Surrogate-model predictions

compound & symmetry & system & functional & result \\
\hline
ZrSiO4 & I41/amd & Y_Zr substitutional defect as a nearest neighbour of a single Ga atom replacing Si & surrogate HSE06 & binding energy (positive if they attract) (Fermi level at mid-gap) -0.37 eV \\
rhombohedral LaAlO3 & - & Mg on Al's site next to Sb on Al's site & ML-estimated HSE06 & binding energy (positive if they attract) (Fermi level at mid-gap) 0.39 eV \\
3C-SiC & - & nearest-neighbor pair of interstitial oxygen and aluminum replacing a carbon atom & ML-HSE06 & neutral-state association energy 1.1 eV \\
wurtzite AlN & - & iron replacing an aluminum atom paired with an extra, interstitial cobalt atom & estimated HSE06 & association energy for Fe_Al(-1) + Co_i(0) → Fe_Al–Co_i(-1) 0.89 eV \\
hafnon, HfSiO4 & - & O at a Hf site beside substitutional Lu on the Hf sublattice & estimated HSE06 & binding energy of the -6 complex -0.98 eV \\
HfO2 & Pca21 & W_Hf-Be_i complex & estimated HSE06 & binding energy (positive if they attract) (W_Hf(-4) + Be_i(0) → W_Hf–Be_i(-4)) 1.41 eV \\
hexagonal La2O3 & P-3m1 & Zn_La-Cr_i complex & surrogate HSE06 & binding energy at E_F = mid-gap 1.37 eV \\
wurtzite ZnO & - & single F atom replacing O as a nearest neighbour of an extra Co atom between lattice sites & estimated HSE06 & energy lowering upon pairing, F_O(+1) + Co_i(+2) → F_O–Co_i(+3) -1.09 eV \\
cubic Sc2O3 & - & Si replacing a Sc atom next to an extra, interstitial Na atom & ML-estimated HSE06 & fixed-charge binding energy (q = +2) 0.27 eV \\
BN & F-43m & substitutional Se on the N site immediately neighbouring Sr occupying one B site & ML-predicted HSE06 & binding energy with pair and constituents neutral 5.22 eV \\
wurtzite GaN & P63mc & Sn on Ga's site next to interstitial vanadium (V, which isn't a vacancy) & ML-estimated HSE & binding energy (positive if they attract) (Fermi level at mid-gap) -0.91 eV \\
α-quartz SiO2 & - & complex of interstitial hydrogen and a nitrogen interstitial & estimated HSE06 & energy released by the reaction H_i(-1) + N_i(-1) → H_i–N_i(-2) -0.45 eV \\
bixbyite In2O3 & Ia-3 & Lu on the In sublattice and the Cu interstitial side by side & ML-predicted HSE06 & reaction energy gain for Lu_In(0) + Cu_i(+2) → Lu_In–Cu_i(+2) 0.13 eV \\
InGaZnO4 & P2/m & Na-on-Zn substitution next to Re substituting for Zn, an ordered alloy & ML-predicted HSE06 & binding energy with the Fermi level at the conduction band's bottom 0.48 eV \\
ZnTe & F-43m & Al_Zn-Na_i complex & ML-HSE06 & charge-conserving binding energy for Al_Zn(+1) + Na_i(+1) → Al_Zn–Na_i(+2) -0.31 eV \\
diamond cubic Si & Fd-3m & Pd_Si-Te_Si pair & estimated HSE06 & binding energy of the complex formed via Pd_Si(-1) + Te_Si(+1) → Pd_Si–Te_Si(0) 1.5 eV \\
C & Fd-3m & Al_C-Co_i pair & estimated HSE06 & reaction energy gain for Al_C(-1) + Co_i(+1) → Al_C–Co_i(0) 1.54 eV \\
diamond-cubic Ge & - & Pt substituting for Ge paired with the Pd-on-Ge substitution at nearest-neighbour distance & estimated HSE06 & binding energy (positive if they attract) (Fermi level at the valence band's top) 0.8 eV \\
β-Ga2O3 & - & one O atom in an interstitial position directly beside interstitial Cu & estimated HSE06 & binding energy of the complex formed via Cu_i(+1) + O_i(-1) → Cu_i–O_i(0) 1.25 eV \\
argutite (GeO2) & - & Mn at an interstitial site paired with Y at a site normally held by Ge at nearest-neighbour distance & estimated HSE06 & binding energy for all-neutral constituents 3.39 eV \\
tetragonal SrTiO3 & - & Hf occupying one Ti site immediately neighbouring an extra Cl atom between lattice sites & ML-estimated HSE06 & reaction energy gain for Hf_Ti(0) + Cl_i(+1) → Hf_Ti–Cl_i(+1) -0.02 eV \\
zinc-blende GaAs & - & nearest-neighbour configuration of the Br_As substitutional defect and the B-on-Ga substitution & estimated HSE06 & binding energy with the Fermi level at the valence band's top 0 eV \\
cubic Y2O3 & Ia-3 & Ti on the Y site next to a Co interstitial & ML-predicted HSE06 & binding energy (positive if they attract) (Ti_Y(-1) + Co_i(0) → Ti_Y–Co_i(-1)) 0.66 eV \\
α-Al2O3 & - & nearest-neighbour configuration of one P atom in place of a host O atom and Si at a site normally held by Al & ML-HSE06 & binding energy (positive if they attract) (P_O(+5) + Si_Al(+1) → P_O–Si_Al(+6)) -1.24 eV \\
HfZrO4 & Pc & F on O's site next to In on Zr's site, an ordered alloy & ML-predicted HSE06 & charge-neutral pair binding energy 5.02 eV \\
2H-MoS2 & P63/mmc & Fe on Mo's site next to W on Mo's site & estimated HSE06 & pair binding energy at total charge 0 -0.16 eV \\
sinoite (Si2N2O) & - & Cl_N-Zr_Si pair & ML-estimated HSE06 & binding energy of the complex formed via Cl_N(-2) + Zr_Si(-2) → Cl_N–Zr_Si(-4) -0.25 eV \\
rock-salt MgO & - & complex of Nb at a Mg site and Re in place of one Mg atom & estimated HSE06 & binding energy of the pair in charge state +6 -3.11 eV \\
SiGe, ordered as zinc blende (the real alloy is random) & - & one Ni atom in an interstitial position as a nearest neighbour of H at an interstitial site & ML-predicted HSE06 & binding energy, neutral complex from neutral partners 0.74 eV \\
zinc-blende GaSb & F-43m & Ag_Ga-Zn_Ga complex & estimated HSE06 & complex binding energy, Ag_Ga(0) + Zn_Ga(-1) + h⁺ → Ag_Ga–Zn_Ga(0) 0.12 eV \\
zinc-blende InP & F-43m & Sr-on-In substitution and a single Zn atom replacing In side by side & ML-HSE06 & binding energy of the complex formed via Sr_In(-1) + Zn_In(-1) → Sr_In–Zn_In(-2) -0.19 eV \\
zinc-blende BAs & - & Li on B's site next to N on As's site & ML-predicted HSE06 & energy lowering upon pairing, Li_B(-1) + N_As(0) → Li_B–N_As(-1) 1.65 eV \\